# Estimates from a network trained on simulations

Calculations on Ta7Cr2Mo (space group R3m, #160) with ML-r2SCAN yield an E_coh with spin-orbit coupling of 6.5 eV atom⁻¹. Calculations on Mg4NiAg3 (space group P4/mmm, #123) with ML-r2SCAN yield an E_coh with spin-orbit coupling of 2.7 eV atom⁻¹. With ML-r2SCAN, we obtain for YSc2ThSn2 (space group I4mm, #107) an E_coh with spin-orbit coupling of 4.6 eV atom⁻¹. With ML-r2SCAN+rVV10, we obtain for AmW3Br7Cl5 (space group C2/c, #15) an E_coh with spin-orbit coupling of 3.7 eV atom⁻¹. With ML-r2SCAN, we obtain for Ti12V10Cu3Sn8Ge9 (space group Pmm2) an E_coh with spin-orbit coupling of 4.5 eV atom⁻¹. Calculations on AlTlSb2O8 (space group P21/c) with ML-r2SCAN yield an E_coh with spin-orbit coupling of 4.4 eV atom⁻¹. Calculations on V4CoGaC2 (space group P-6m2, #187) with ML-r2SCAN yield an E_coh with spin-orbit coupling of 5.6 eV atom⁻¹. Calculations on Hf3Zr3Ti10Sn2Pd3 (space group I4mm) with ML-r2SCAN yield an E_coh with spin-orbit coupling of 5.1 eV atom⁻¹. Calculations on Ba2TeS (space group R-3m) with ML-r2SCAN+rVV10 yield an E_coh with spin-orbit coupling of 4.7 eV atom⁻¹. Calculations on Ba4Hf3Ta8O23 (space group P-3m1, #164) with ML-r2SCAN yield an E_coh with spin-orbit coupling of 7.1 eV atom⁻¹. Calculations on MoIr2Zn (space group P4/mmm) with ML-r2SCAN yield an E_coh with spin-orbit coupling of 5.3 eV atom⁻¹. With ML-r2SCAN+rVV10, we obtain for Ce4SbAs3 (space group Pmmm, #47) an E_coh with spin-orbit coupling of 5.2 eV atom⁻¹. With ML-r2SCAN+rVV10, we obtain for Tl2In3Br5 (space group C2/m, #12) an E_coh with spin-orbit coupling of 2.5 eV atom⁻¹. With ML-r2SCAN, we obtain for Sr2CoGa2 (space group C2/m, #12) an E_coh with spin-orbit coupling of 3.0 eV atom⁻¹. Calculations on Y2Hf2Ag4Se7S2 (space group P4mm, #99) with ML-r2SCAN yield an E_coh with spin-orbit coupling of 4.5 eV atom⁻¹. Calculations on CaTaSbO6 (space group P-31c, #163) with ML-r2SCAN yield an E_coh with spin-orbit coupling of 5.9 eV atom⁻¹.